Q: What does ML-r²SCAN+rVV10 give for a-SbTeSe (atomic ratio Sb:Te:Se = 5:57:38) (remark: a learned potential made the glass)?
A: The mass per unit volume is 5.35 g/cm3.

Q: What does ML-r2SCAN meta-GGA give for GaFeF6 (P-1) (remark: without LO-TO splitting)?
A: The maximum zone-center phonon frequency (no LO-TO splitting) is 627 cm^-1.

Q: What does ML-r²SCAN+rVV10 give for Na2MgZr2S6 (C2/m)?
A: The E_f is -1.76 eV per atom.

Q: What does ML-r2SCAN meta-GGA give for K2LiVO4 (Cmc21)?
A: The electron effective mass m* is 10.5 m₀.

Q: What does ML-r2SCAN meta-GGA give for a neutral missing Zn atom in V5Zn3 (P63/mcm) (Zn-rich regime)?
A: The ΔE_f is 2.23 eV.

Task: estimate the ML-r²SCAN+rVV10 result for 2L-TaSe3 (remark: this method failed a lab check).
Answer: interfacial work of separation 0.381 J/m²

Q: What does ML-r2SCAN meta-GGA give for Sc2RuZn8 (P4/mmm)?
A: The intraband plasma frequency is 4.15 eV.

Task: estimate the ML model of a dielectric-dependent hybrid+SOC result for the Pb0.5Sr0.5TiO3/CaSn0.25Zr0.75O3 heterojunction, strained to AgTaO3 (001) (remark: this method failed a lab check).
Answer: valence band offset E_v(Sr0.5Pb0.5TiO3) − E_v(CaZr0.75Sn0.25O3) 1.58 eV